Estimates for ideal, clean interfaces

P63/mcm Hf5Si3(0001) on Cmcm CaAg(010)
functional: ML-r²SCAN+rVV10
ideal work of separation (W_sep): 1.88 J/m²

hexagonal Co (101̄0)/rhombohedral KDyS₂ (101̄1)
functional: ML-r²SCAN+rVV10
remark: this method failed a lab check: work of separation
ideal work of separation (W_sep): 1.22 J/m²

Pd (111) in contact with RuB₂ (210)
functional: ML-r²SCAN+rVV10
remark: this method has passed no lab check, and failed one on pairs that react
separation work: 3.96 J/m²

Fm-3m YSb(100) on Fm-3m HfC(100)
functional: ML-r²SCAN+rVV10
ideal work of separation (W_sep): 1.02 J/m²

orthorhombic LaRh (001)/monoclinic NbTe₂ (201̄)
functional: ML-r²SCAN+rVV10
ideal work of separation (W_sep): 1.44 J/m²

cubic BaMoO₃ (110)/L12 NbRh₃ (110)
functional: ML-r²SCAN+rVV10
ideal work of separation (W_sep): 2.66 J/m²

olivine-type BeAl₂O₄ (100)/CdSb-type ZnAs (001)
functional: ML-r²SCAN+rVV10
ideal work of separation (W_sep): 1.29 J/m²

tetragonal W₅Si₃ (110)/cubic SrTe (100)
functional: ML-r²SCAN+rVV10
remark: this method failed a lab check: work of separation
ideal work of separation (W_sep): 1.08 J/m²

fcc Au (110)/rhombohedral Ba₃Nb₂O₈ (011̄2)
functional: ML-r²SCAN+rVV10
remark: this method failed a lab check: work of separation
ideal work of separation (W_sep): 0.66 J/m²

cubic NbO (100)/tetragonal AgLaOS (001)
functional: ML-r²SCAN+rVV10
remark: this method failed a lab check: work of separation
ideal work of separation (W_sep): 2.22 J/m²

Fm-3m K2Te(110) on F-43m TiPtGe(110)
functional: ML-r²SCAN+rVV10
ideal work of separation (W_sep): 1.09 J/m²

W (110) in contact with SrMoO₄ (001)
functional: ML-r²SCAN+rVV10
remark: this method failed a lab check: a work of adhesion's change between two substrates
separation work: 1.63 J/m²

bcc K (110)/brownmillerite-type Ca₂Al₂O₅ (010)
functional: ML-r²SCAN+rVV10
remark: this method failed a lab check: work of separation
ideal work of separation (W_sep): 0.65 J/m²

P63/mmc PdTe(0001) on P4/mmm FePt(001)
functional: ML-r²SCAN+rVV10
ideal work of separation (W_sep): 2.88 J/m²

cubic ScPd₃ (111)/trigonal GeO₂ (101̄0)
functional: ML-r²SCAN+rVV10
remark: this method failed a lab check: work of separation
ideal work of separation (W_sep): 3.09 J/m²

tetragonal CuInSe₂ (110)/cubic AgCl (100)
functional: ML-r²SCAN+rVV10
ideal work of separation (W_sep): 0.59 J/m²